Estimates from a network trained on simulations (not first-principles results).

Ti6GaFeO12 (space group Pmc21) | ML-r2SCAN+U | compression modulus: 182 GPa
rhombohedral ordered Mg$_{0.5}$Zn$_{0.5}$Te (space group R3m, rhombohedral) | ML-r²SCAN | compression modulus: 43.2 GPa
Tl4Zr3Te8 (space group P4132) | ML-r2SCAN+rVV10 | compression modulus: 30.1 GPa
trigonal LaMgGa$_{2}$Zn$_{2}$ (space group P$\bar{3}$m1, trigonal) | ML-r²SCAN | compression modulus: 69 GPa
rhombohedral Sn$_{4}$PdPtRh (space group R$\bar{3}$m, rhombohedral) | ML-r²SCAN | compression modulus: 115 GPa
CsK2PrSb2O6 (space group P-3) | ML-r2SCAN+rVV10 | compression modulus: 38.0 GPa
rhombohedral Gd$_{3}$AlC (space group R3m, rhombohedral) | ML-r²SCAN | compression modulus: 65 GPa
cubic InP$_{2}$S$_{4}$ (space group Fd$\bar{3}$m, cubic) | ML-r²SCAN | compression modulus: 43.8 GPa
Ba3Ag4Sb4 (space group Immm) | ML-r2SCAN+rVV10 | compression modulus: 51.0 GPa
orthorhombic Hf$_{3}$Ti$_{6}$SnPo$_{6}$Pd (space group Cmcm, orthorhombic) | ML-r²SCAN | compression modulus: 64 GPa
TbRuAsO (space group P4/nmm) | ML-r²SCAN | compression modulus: 114 GPa
trigonal Hf$_{2}$Zr$_{4}$Pb$_{2}$SnC$_{4}$ (space group P3m1, trigonal) | ML-r²SCAN | compression modulus: 134 GPa